ML estimates for possibly hypothetical materials:

ML-r2SCAN+rVV10 predicts that In3Bi in P4/mmm has a transverse sound velocity of 0.960 km s⁻¹. ML-DFT-r2SCAN predicts that Ni2ZrIn in P4/mmm has a transverse sound velocity of 2.42 km s⁻¹. ML-DFT-r2SCAN predicts that orthorhombic FeGa2 in Fddd has a transverse sound velocity of 2.74 km s⁻¹. ML-DFT-r2SCAN predicts that trigonal Hf2CuNi2B3 in P-31m has a transverse sound velocity of 3.35 km s⁻¹. ML-r2SCAN+rVV10 gives monoclinic ScInB2 in P2/m a transverse sound velocity of 3.65 km s⁻¹. ML-DFT-r2SCAN predicts that huntite-type erbium aluminum borate has a transverse sound velocity of 4.57 km s⁻¹. ML-DFT-r2SCAN gives monoclinic LaMnAs11 in C2/m a transverse sound velocity of 2.45 km s⁻¹. ML-DFT-r2SCAN predicts that tetragonal CrHfRh2 in P4/mmm has a transverse sound velocity of 2.60 km s⁻¹. ML-DFT-r2SCAN gives tetragonal ordered YAg2Ga1.5Al0.5 in P-4m2 a transverse sound velocity of 1.98 km s⁻¹. ML-DFT-r2SCAN predicts that hexagonal Ti3Co2Ga3 in P-62m has a transverse sound velocity of 3.45 km s⁻¹. ML-r2SCAN+rVV10 gives monoclinic P7Se12 in C2/m a transverse sound velocity of 1.61 km s⁻¹. ML-DFT-r2SCAN gives tetragonal SnIn5 in I4/mcm a transverse sound velocity of 0.961 km s⁻¹.